This document contains no calculations or measurements, only machine-learned estimates of what each named method would give. Some random noise has been added.

Q: What is the surrogate r2SCAN+rVV10 relaxed adhesion energy (work per area to split the interface, minimized over which surface keeps the impurity) for Ir(001) on rutile-type IrO2(110) with a sheet density of 5.0e14 S atoms per cm² between them (remark: this method has passed no lab check, and failed one on pairs that react)? A: 1.0 J/m2.
What does surrogate r2SCAN+rVV10 give for the film-substrate work of separation (including relaxation, with the impurity remaining on the surface where it is more stable) of the Cu(001)/V-ended V2AlC(0001) (211 MAX structure) junction incorporating an amount of C equivalent to 0.38 ML (remark: this method has passed no lab check, and failed one on pairs that react)? 4.03 J/m2.
The surrogate r2SCAN value of the interfacial work of separation (both surfaces relaxed, impurity retained by the one that binds it more strongly) for the Ir(001)/rock salt-type NaF(001) boundary decorated with O at 2.1 atoms per nm² (remark: not checked against measurements) is 0.26 J/m2.
In surrogate r2SCAN, the film-substrate work of separation (including relaxation, with the impurity remaining on the surface where it is more stable) associated with the Rh(001)/ZrO2(100) (polar orthorhombic hafnia structure) boundary decorated with O at an areal density of 12.6 nm^-2 (remark: not checked against measurements) is about 0.2 J/m2.
For Ni(001)/In2O3(110) (bixbyite structure) with an amount of F equivalent to 0.75 ML between film and substrate (remark: not checked against measurements), surrogate r2SCAN gives the separation energy per unit area (after relaxation, impurity kept on the side that minimizes the energy) as about 0.6 J/m2.
